Surrogate-model predictions

surrogate r2SCAN+rVV10 run on Cu3Au(111) on a Ti2N(110) substrate (remark: this method has passed no lab check, and failed one on pairs that react) finished: work of separation = 3.21 J m⁻²
surrogate r2SCAN+rVV10 run on orthorhombic ZrGe2(010)/cubic HfRu(100) finished: work of separation = 4.24 J m⁻²
surrogate r2SCAN+rVV10 run on Pm-3m ScPt(111) on I-42m Ag2BaGeS4(100) (remark: this method failed a lab check: work of separation) finished: work of separation = 1.41 J m⁻²
surrogate r2SCAN+rVV10 run on cubic ScRh3(110)/cubic K2PtCl6(110) (remark: this method failed a lab check: work of separation) finished: work of separation = 1.73 J m⁻²
surrogate r2SCAN+rVV10 run on cubic TiN(100)/cubic HgPo(100) finished: work of separation = 1.35 J m⁻²
surrogate r2SCAN+rVV10 run on orthorhombic AuSn4(001)/cubic ScAl3(111) finished: work of separation = 1.47 J m⁻²
surrogate r2SCAN+rVV10 run on orthorhombic BaAg2(011)/orthorhombic Ag3Sn(100) finished: work of separation = 1.3 J m⁻²
surrogate r2SCAN+rVV10 run on orthorhombic ZnCl2(010)/hexagonal MoTe2(0001) finished: work of separation = 0.25 J m⁻²
surrogate r2SCAN+rVV10 run on hexagonal Nb3Se4(10-10)/cubic TmN(100) (remark: this method failed a lab check: work of separation) finished: work of separation = 1.67 J m⁻²
surrogate r2SCAN+rVV10 run on orthorhombic CdP2(100)/tetragonal SeO2(100) finished: work of separation = 0.45 J m⁻²
surrogate r2SCAN+rVV10 run on P6222 NbGe2(0001) on P63/mcm Y5Si3(0001) finished: work of separation = 2.68 J m⁻²
surrogate r2SCAN+rVV10 run on cubic RbCl(100)/tetragonal CaZnF4(001) finished: work of separation = 0.36 J m⁻²
surrogate r2SCAN+rVV10 run on cubic LaZn(110)/hexagonal Mg(0001) finished: work of separation = 1.48 J m⁻²
surrogate r2SCAN+rVV10 run on tetragonal MoSi2(101)/cubic Ta(111) finished: work of separation = 5.15 J m⁻²
surrogate r2SCAN+rVV10 run on Im-3m Ta(100) on Pm-3m Ti3AlC(110) finished: work of separation = 4.47 J m⁻²
surrogate r2SCAN+rVV10 run on hexagonal LaCu2(10-11)/orthorhombic PtGe2(010) finished: work of separation = 2.24 J m⁻²